# Neural-network predictions for known or invented materials

We ran ML-r2SCAN meta-GGA on a NiTi gate on a-ZrO₂, with 2 interfacial O atoms per nm² (remark: a learned potential made the glass; this method failed a lab check) and found that its Φm,eff is 3.78 eV. We ran ML-r2SCAN meta-GGA on Co₃₁B₃₁Fe₂₄Mo₁₄ glass (remark: a learned potential made the glass) and found that its mass density (ρ) is 8.02 g/cm^3. We ran ML-r2SCAN meta-GGA on Ba3ZnSi4N8 (P21/c) (remark: without LO-TO splitting) and found that its highest phonon wavenumber at q = 0 (without LO–TO splitting) is 999 1/cm. We ran ML-r²SCAN+rVV10 on the cubic Laves phase MgCu₂ (110)/orthorhombic germanium selenide (001) interface, lattice match 3 (remark: this method failed a lab check) and found that its ideal work of separation is 1.51 J m-2. When cobalt (0001) on top of YLF (101) is calculated with ML-r²SCAN+rVV10 with HSE06 band edges, the electron Schottky barrier is 4.26 eV. When a dilute Ti solute in La (Im-3m) is calculated with ML-r2SCAN meta-GGA, the solution enthalpy referenced to the pure solute element is 0.92 eV. When Ca₂CuB₂O₆ (C2/m) is calculated with ML-r²SCAN and HSE06, the static relative permittivity is 9.9. When amorphous Ta39Ti36Sc25 oxide is calculated with ML-r²SCAN+rVV10 (remark: a learned potential made the glass), the Young's modulus E is 111 GPa.